Learned estimates of DFT results for possibly hypothetical materials (not first-principles results)

| formula | symmetry | functional | result |
|---|---|---|---|
| TiCr2Si6 | P6222 | ML-r2SCAN meta-GGA | plasma frequency 1.39 eV |
| ZrTi3N4 | Cmmm | ML-r2SCAN meta-GGA | plasma frequency 7.05 eV |
| PtScCa₂Si₄ | No. 38 | ML-r2SCAN meta-GGA | plasma frequency 3.55 eV |
| TiScSr₂O₆ | No. 12 | ML-r2SCAN meta-GGA | plasma energy in r2SCAN 1.86 eV |
| PtPd₆Mg₅ | No. 71 | ML-r2SCAN meta-GGA | plasma frequency 4.74 eV |
| Pt₄AuSr₂As₃ | No. 115 | ML-r2SCAN meta-GGA | plasma frequency 4.13 eV |
| Ho₅Si₃Ti | No. 193 | ML-r2SCAN meta-GGA | plasma frequency 1.91 eV |
| AuRh₂Ti₂ | No. 127 | ML-r2SCAN meta-GGA | plasma frequency 3.54 eV |